Surrogate-model predictions

Q: What does ML-estimated HSE give for N on Si's site next to Pd on Si's site in diamond cubic Si (space group Fd-3m) (remark: shallow levels aren't counted)?
A: The acceptor ionization energy (0/-) is 0.62 eV.

Task: estimate the ML-estimated HSE result for a substitutional N atom next to a substitutional Ga atom in diamond (C).
Answer: binding energy for neutral pair from neutral constituents (energy released on pairing) 5.57 eV

Task: estimate the ML-estimated HSE result for vanadium interstitial migration in β-Ga<sub>2</sub>O<sub>3</sub> (space group C2/m) (q = +4).
Answer: migration barrier 0.98 eV

Q: What does estimated r²SCAN give for W interstitial migration in bixbyite Sc<sub>2</sub>O<sub>3</sub> (space group Ia-3) (q = 0)?
A: The migration barrier is 2.14 eV.

Task: estimate the estimated HSE result for Lu on Zr's site next to interstitial F in monoclinic ZrO2 (space group P21/c) (remark: shallow levels aren't counted).
Answer: (-/2-) thermodynamic transition level above the valence band edge 1.56 eV

Q: What does estimated HSE give for Hf on Mg's site next to interstitial Cu in MgO (space group Fm-3m) (remark: shallow levels aren't counted)?
A: The (+/0) thermodynamic transition level above the valence band edge is 5.7 eV.

Task: estimate the ML-HSE result for B on C's site next to K on Si's site in 3C-SiC (space group F-43m) (remark: shallow levels aren't counted).
Answer: (0/-) thermodynamic transition level below the conduction band edge 1.11 eV

Task: estimate the ML-estimated r²SCAN result for Cr interstitial migration in bulk 2H-WSe<sub>2</sub> (space group P6<sub>3</sub>/mmc) (q = +3).
Answer: migration barrier 1.3 eV